Values estimated by a neural network for real and hypothetical materials (not calculations)

According to ML-r2SCAN+rVV10 with HSE06 band edges, an YB₄ (100) contact to Sr₂Sn (001) (remark: this method failed a lab check) has an electron injection barrier of 0.45 eV.
According to ML-r2SCAN+rVV10 with HSE06 band edges, a hexagonal C (0001) contact to CdZnTe₂ (001) [zincblende (100)] (remark: this method failed a lab check) has an electron injection barrier of 1.03 eV.
According to ML-r2SCAN+rVV10 with HSE06 band edges, a Cr₃C₂ (001) contact to CaGe₂O₅ (100) (remark: this method failed a lab check) has an electron injection barrier of 0.79 eV.
At the ML-r2SCAN+rVV10 with HSE06 band edges level, an Al (111) contact to Sr₂Ge (100) (remark: this method failed a lab check) shows an electron injection barrier of 0.42 eV.
According to ML-r2SCAN+rVV10 with HSE06 band edges, Pm-3m TiIr3(110) on Pnma CaTiO3(010), fit 4 (remark: this method failed a lab check) has an electron injection barrier of 0.62 eV.
According to ML-r2SCAN+rVV10 with HSE06 band edges, a Nb₄AlC₃ (0001) contact to cubic ZnS (110) (remark: this method failed a lab check) has an electron injection barrier of 0.78 eV.
At the ML-r2SCAN+rVV10 with HSE06 band edges level, a V₃Sn (111) contact to rhombohedral GeTe (112̄0) (remark: this method failed a lab check) shows an electron injection barrier of 0.54 eV.
At the ML-r2SCAN+rVV10 with HSE06 band edges level, a Pd₃B (010) contact to Nb₂O₅ (100) (remark: this method failed a lab check) shows an electron injection barrier of 0.30 eV.
At the ML-r2SCAN+rVV10 with HSE06 band edges level, a V₂AlC (0001) contact to AlGaN₂ (100) [wurtzite (11-20)], coincidence cell 2 (remark: this method failed a lab check) shows an electron injection barrier of 1.49 eV.
According to ML-r2SCAN+rVV10 with HSE06 band edges, a Ni₃S₂ (101̄1) contact to Mg₂SiO₄ (100) (remark: this method failed a lab check) has an electron injection barrier of 3.89 eV.
According to ML-r2SCAN+rVV10 with HSE06 band edges, Pnma Ir2Si(001) on Fm-3m BaO(100) (remark: this method failed a lab check) has an electron injection barrier of 0.68 eV.
According to ML-r2SCAN+rVV10 with HSE06 band edges, a Pt₃Ge (101) contact to hexagonal ZnS (0001)A [4H polytype] (remark: this method failed a lab check) has an electron injection barrier of 2.08 eV.
According to ML-r2SCAN+rVV10 with HSE06 band edges, I4/mcm Pt3Ge(101) on I4/mmm Sr2TiO4(001) (remark: this method failed a lab check) has an electron injection barrier of 0.64 eV.
According to ML-r2SCAN+rVV10 with HSE06 band edges, P63/mmc Tb(10-10) on Fm-3m NaI(100) (remark: this method failed a lab check; 4f levels left out) has an electron injection barrier of 0.72 eV.
According to ML-r2SCAN+rVV10 with HSE06 band edges, a MoSi₂ (001) contact to AlF₃ (101̄4) (remark: this method failed a lab check) has an electron injection barrier of 3.34 eV.
At the ML-r2SCAN+rVV10 with HSE06 band edges level, a Ni₃P (100) contact to Bi₁₂SiO₂₀ (110) (remark: this method failed a lab check) shows an electron injection barrier of 1.29 eV.
According to ML-r2SCAN+rVV10 with HSE06 band edges, P-31m Ta2N(11-2-1) on F-43m CdSe(110) (remark: this method failed a lab check) has an electron injection barrier of -0.34 eV.
According to ML-r2SCAN+rVV10 with HSE06 band edges, a Pt (111) contact to AlInN₂ (100) [wurtzite (11-20)] (remark: this method failed a lab check) has an electron injection barrier of 0.99 eV.
According to ML-r2SCAN+rVV10 with HSE06 band edges, R-3m PdCoO2(01-12) on R-3m TlErS2(0001) (remark: this method failed a lab check; 4f levels left out) has an electron injection barrier of 1.77 eV.
According to ML-r2SCAN+rVV10 with HSE06 band edges, a ZrMo₂ (100) contact to Li₂O (111) (remark: this method failed a lab check) has an electron injection barrier of 2.60 eV.
According to ML-r2SCAN+rVV10 with HSE06 band edges, a LaMg₃ (100) contact to La₂SiO₅ (010) (remark: this method failed a lab check) has an electron injection barrier of 1.32 eV.
At the ML-r2SCAN+rVV10 with HSE06 band edges level, an Au (110) contact to K₂O (110), coincidence cell 2 (remark: this method failed a lab check) shows an electron injection barrier of 1.90 eV.
According to ML-r2SCAN+rVV10 with HSE06 band edges, a ScS (100) contact to AlN (112̄0), coincidence cell 2 (remark: this method failed a lab check) has an electron injection barrier of 2.13 eV.
At the ML-r2SCAN+rVV10 with HSE06 band edges level, a LaCu₂ (101̄1) contact to InGaZnO₄ (112̄0) (remark: this method failed a lab check) shows an electron injection barrier of -0.12 eV.